# Learned estimates of DFT results

We ran ML-r2SCAN+rVV10 on melt-quenched amorphous ZnO–SiO2–Ga2O3–WO3 (41.6 mol% ZnO, 34.8 mol% SiO2, 12.4 mol% Ga2O3, 11.2 mol% WO3) (remark: a learned potential made the glass) and found that its energy of formation is -2.24 eV/atom.
We ran ML-r2SCAN+rVV10 with HSE06 band edges on P41212 SiO2(101) on Pm-3m BaSnO3(100) and found that its ΔE_v (SiO2 relative to BaSnO3) is -1.27 eV.
We ran ML-r2SCAN+rVV10 on Tl(0001) on YAlO3(010) (orthorhombic perovskite structure) (remark: this method failed a lab check) and found that its work of separation W_sep is 1.22 J m-2.
When the GaAs–ZnSeTe (Te fraction 0.1875) heterointerface, pseudomorphic on GaP(001) is calculated with ML-HSE06 with spin–orbit coupling (remark: this method failed a lab check), the ΔE_c (ZnSe0.8125Te0.1875 relative to GaAs) is -0.03 eV.
When NaCO(PO4) in Pna2_1, No. 33 is calculated with ML-DFT-HSE06, the predicted band-gap energy is 7.38 eV.
When La2Hf4Ga2B2Se3 in R-3m, No. 166 is calculated with ML-DFT-r2SCAN, the bulk modulus B is 104 GPa.
When Ga4VS8 in P6_3/mmc, No. 194 is calculated with ML-DFT-PBEsol, the resistivity ρ at 300 K is 146 μΩ·cm.
We ran ML-DFT-HSE06 on a (100) slab of CsCaScTe4 in P2/m, No. 10 (from the bulk band edges) and found that its E_vac − E_VBM is 3.15 eV.
When the Zn0.125Cd0.875S0.125Se0.875–In0.4375Al0.5Ga0.0625As0.6875P0.3125 heterointerface, pseudomorphic on InP(001) is calculated with ML-HSE06 with spin–orbit coupling (remark: this method failed a lab check), the ΔE_c (In0.4375Al0.5Ga0.0625As0.6875P0.3125 relative to Zn0.125Cd0.875S0.125Se0.875) is 0.70 eV.
We ran ML-DFT-r2SCAN on amorphous SiO2/HfO2 with a mixed-oxide dipole layer (75% Ga, 25% Sc) (remark: a learned potential made the glass; this method failed a lab check; the HfO2 is largely crystalline) and found that its change in threshold voltage is 0.048 V.
We ran ML-DFT-r2SCAN on Ti on amorphous SiO2 (remark: a learned potential made the glass) and found that its unrelaxed W_ad is 3.48 J m-2.
We ran ML-DFT-r2SCAN on Y3HgO2 in P4mm, No. 99 and found that its E_f is -2.34 eV/atom.